Calculated results with some random noise added

Task: estimate the approximate HSE06 result for a complex of an In_Hf substitution and Si substituting for Hf in monoclinic HfO2 (remark: the host may rearrange around In_Hf–Si_Hf(+1)).
Answer: binding energy associated with In_Hf(0) + Si_Hf(+1) → In_Hf–Si_Hf(+1) 0.71 eV